Task: estimate the ML-r2SCAN+rVV10 result for P63/mmc AlTi4N3(0001) on Amm2 KNbO3(010) (remark: this method failed a lab check).
Answer: ideal work of separation 2.65 J/m²

Q: What does ML-r2SCAN+rVV10 give for P-3m1 TiSe2(0001) on F-43m CdTe(110) (remark: this method failed a lab check)?
A: The ideal work of separation is 0.20 J/m².

Task: estimate the ML-r2SCAN+rVV10 result for P-6m2 WC(11-20) on R-3m YOF(0001) (remark: this method failed a lab check).
Answer: ideal work of separation 0.80 J/m²

Task: estimate the ML-r2SCAN+rVV10 result for R-3m LaSb5O12(10-14) on P4/nmm CaHI(001) (remark: this method failed a lab check).
Answer: ideal work of separation 0.22 J/m²

Q: What does ML-r2SCAN+rVV10 give for the β′-NbRu(101)/tetragonal CoSn2(101) interface (remark: this method failed a lab check)?
A: The ideal work of separation is 2.91 J/m².

Task: estimate the ML-r2SCAN+rVV10 result for R-3m AgInO2(01-12) on Pnnm FeSe2(010), fit 2 (remark: this method failed a lab check).
Answer: ideal work of separation 0.84 J/m²

Task: estimate the ML-r2SCAN+rVV10 result for the cubic Fe(110)/orthorhombic GeSe(100) interface (remark: this method failed a lab check).
Answer: ideal work of separation 2.00 J/m²

Q: What does ML-r2SCAN+rVV10 give for the cubic PbTe(111)/monoclinic Ta2O5(100) interface (remark: this method failed a lab check)?
A: The ideal work of separation is 0.32 J/m².